Estimates, from a fitted model

Columns: ML-estimated formation enthalpy [eV per atom]; ML-estimated bulk modulus [GPa]; ML-estimated thermal conductivity [W/(m K)]; ML-estimated T_m [K]
YHOsSe<sub>3</sub>: -0.90, 63, 1.7, 1287
HNO<sub>3</sub>: -0.43, 13.5, 2.1, 293
K<sub>2</sub>Cr<sub>2</sub>Ge<sub>10</sub>B<sub>4</sub>O<sub>23</sub>: -2.01, 51, 2.0, 1133
Hf0.092Zr0.828Se (P-6m2): -1.50, 120, 3.4, 2124
Na<sub>2</sub>Si<sub>6</sub>Se<sub>13</sub>: -0.69, 21.7, 1.2, 861
CeZr<sub>2</sub>O<sub>6</sub>: -3.73, 160, 4.8, 2305
W<sub>0.2</sub>Mo<sub>0.8</sub>C<sub>1.007</sub>: -0.22, 368, 90, 2931
CoSnO<sub>3</sub> (cobalt metastannate) (R-3c): -1.68, 180, 9, 1909